Learned estimates of DFT results for materials that may not exist (not calculations):

Calculations on PtOsTa6 (P-62m) with ML-r2SCAN meta-GGA yield a plasma frequency of 3.83 eV.

With ML-r2SCAN meta-GGA, we obtain for RuCoTiSc (P4mm) a plasma frequency of 3.52 eV.

Calculations on CuS2 (C2/m) with ML-r2SCAN meta-GGA yield a plasma frequency of 3.75 eV.

Calculations on Rh5Pd5Cr2Ti12 (Amm2) with ML-r2SCAN meta-GGA yield a plasma frequency of 2.53 eV.

With ML-r2SCAN meta-GGA, we obtain for Ag7Cu7Mg10Sr2 (F-43m) a plasma frequency of 4.35 eV.

With ML-r2SCAN meta-GGA, we obtain for YTiNi2AgPd3 (Fdd2) a plasma frequency of 2.65 eV.

With ML-r2SCAN meta-GGA, we obtain for MnPd6B5 (Cmmm) a plasma frequency of 3.71 eV.

Calculations on Ti8C3O3N (R-3m) with ML-r2SCAN meta-GGA yield a plasma frequency of 3.26 eV.

Calculations on Al3PdNi2Y3 (P-62m) with ML-r2SCAN meta-GGA yield a plasma frequency of 3.94 eV.

With ML-r2SCAN meta-GGA, we obtain for Se3Zr2Sb3 (P63/mcm) a plasma frequency of 2.73 eV.

With ML-r2SCAN meta-GGA, we obtain for Sc5Rh2Al4 (Pbam) a plasma frequency of 2.79 eV.

Calculations on Ga2RhCa (Cmcm) with ML-r2SCAN meta-GGA yield a plasma frequency of 4.85 eV.

Calculations on Ca2Fe2Rh2PtC4 (Fmmm) with ML-r2SCAN meta-GGA yield a plasma frequency of 2.43 eV.

With ML-r2SCAN+rVV10, we obtain for La8As3Se5 (R-3m) a plasma frequency of 4.04 eV.

Calculations on DyZnPd2Pt4Au (C2/m) with ML-r2SCAN meta-GGA yield a plasma frequency of 3.75 eV.

With ML-r2SCAN meta-GGA, we obtain for Rh5Gd (P6/mmm) a plasma frequency of 5.24 eV.

With ML-r2SCAN meta-GGA, we obtain for Rh6CoGa2La15 (P63/mmc) a plasma frequency of 1.83 eV.

With ML-r2SCAN+rVV10, we obtain for In2Te3W6Se3 (R-3m) a plasma frequency of 1.31 eV.

With ML-r2SCAN meta-GGA, we obtain for Ni3IrGe2 (Pmc21) a plasma frequency of 2.69 eV.

Calculations on ZnBaSb2 (Pnma) with ML-r2SCAN+rVV10 yield a plasma frequency of 0.88 eV.

Calculations on Co17La4B3 (Amm2) with ML-r2SCAN, from the Fermi surface yield a mean plasma frequency of 2.11 eV.

Calculations on Ta3GaCu4La2 (P-4m2) with ML-r2SCAN meta-GGA yield a plasma frequency of 2.95 eV.

Calculations on Cd8Pt4Ca3 (Fm-3m) with ML-r2SCAN meta-GGA yield a plasma frequency of 3.55 eV.

With ML-r2SCAN meta-GGA, we obtain for IrCaB4 (Pbam) a plasma frequency of 2.75 eV.